Machine-learning estimates, not calculations

- baddeleyite-type hafnium oxide, Lu–Sn defect pair (Lu_Hf–Sn_Hf): ML-HSE06 hybrid DFT (remark: shallow levels aren't counted) transition level above valence band (-1/-3) 4.73 eV
- corundum (alumina), Ta–vacancy defect pair (Ta_Al–V_Al): ML-predicted HSE06 hybrid DFT (remark: shallow levels aren't counted) transition level above valence band (-1/-2) 6.01 eV
- wurtzite gallium nitride (space group No. 186), Be–Be defect pair (Beᵢ–Beᵢ): surrogate HSE06 hybrid DFT (remark: shallow levels aren't counted) transition level below conduction band (+4/+2) 0.67 eV
- zinc-blende aluminum arsenide, migration of the Be interstitial, doubly positive: ML-r2SCAN meta-GGA migration barrier 0.46 eV